Surrogate-model predictions

Formula & Method & Work of separation W$_{sep}$ [J/m2] \\
\hline
I4/mcm Ta5Si3(211) on I41md TaP(103) & ML-r²SCAN+rVV10 & 3.43 \\